La8CoRu2 (space group C2/m, No. 12)
functional: ML-DFT-r2SCAN
ħω_p: 2.24 eV